Neural-network predictions for possibly hypothetical materials (not simulated directly)

Calculations on TbMgPd12Pt8 [P6/mmm, hexagonal] with ML-r²SCAN yield a mean interband ε2 from 800 to 2500 nm of 60. Calculations on BaGaGe [P63/mmc, hexagonal] with ML-r²SCAN yield a mean phonon frequency of 116 cm-1. Calculations on SrMgZn2 [Pnma, orthorhombic] with ML-r²SCAN yield a cohesive energy with spin-orbit coupling of 1.8 eV/atom. With ML-r²SCAN, we obtain for Fe2RhPd4Cu [P4mm, tetragonal] a spin polarisation of current of 55 %. With ML-r2SCAN+rVV10 shifted to the HSE06 gap, we obtain for C6H16N6NiPo2 [P-1] a predicted onset above band gap of 0.14 eV. With ML-r2SCAN+U shifted to the HSE06 gap, we obtain for Na2Ni3(VO4)2(OH)2 [C2/m] a direct absorption at 589 nm of 0 per μm. Calculations on LaAu5Sb2 [Immm, orthorhombic] with ML-r²SCAN yield an interband ε2 (5 eV) of 6.7. With ML-r²SCAN, we obtain for Ca2SiBr4F4 [P42/m] a vibrational free energy (298 K) of -9 meV/atom. With ML-r²SCAN, we obtain for YAl2 [Cmmm, orthorhombic] a reflectance (450 nm) of 57 %. With ML-r²SCAN, we obtain for TaNb6Cr [Cmmm, orthorhombic] a volume of 17 Å³/atom. With ML-r2SCAN+U+rVV10, we obtain for MnUCl4 [P3m1, trigonal] a net magnetic moment of 0.48 μB/atom. Calculations on NiCaMgMo4B7N7SeS7Br3Cl3 [P-3, trigonal] with ML-r2SCAN+rVV10 yield a largest atomic moment of 1.4 μB. With ML-r²SCAN, we obtain for Th3Ge2P [Immm, orthorhombic] a daylight through a 10 nm film of 34 %. Calculations on Ti(SeO4)2 [Pnma] with ML-r2SCAN with spin–orbit coupling yield a conduction spin splitting coefficient α of 0.000 eV Å. Calculations on Ba3As3Pd5O21 [R-3c, rhombohedral] with ML-r²SCAN yield a vibrational free energy (50 K) of 68 meV/atom. Calculations on NH4Li2Be2F7 [Pnma, orthorhombic] with ML-r2SCAN with spin–orbit coupling yield a conduction spin splitting of 0 meV. Calculations on RaO2 [I4/mmm] with ML-r²SCAN yield a vibrational free energy (1000 K) of -367 meV/atom. With ML-r²SCAN, we obtain for NiRuSi [Pnma, orthorhombic] a transverse sound speed of 3.4 km/s. With ML-r²SCAN, we obtain for Ru2Zn2Bi [P-3] a least unscreened plasma energy over polarisations of 2.1 eV. With ML-r2SCAN+rVV10, we obtain for AgZnInTe3 [Cm, monoclinic] a distance to the next valence band of 0.28 eV. With ML-r2SCAN+U shifted to the HSE06 gap, we obtain for NiAs2O7 [R-3, rhombohedral] a refractive index at 589 nm (across c) of 2.5. Calculations on Ba5PtPb4 [P4/mmm, tetragonal] with ML-r²SCAN yield a mean interband ε2 from 800 to 2500 nm of 23. With ML-r2SCAN+rVV10 shifted to the HSE06 gap, we obtain for MgBeCl4 [Cmcm, orthorhombic] a Abbe number of 55. With ML-r2SCAN+rVV10, we obtain for Sn8Te77S15 glass (remark: a learned potential made the glass) a mean bond length of 2.78 Å.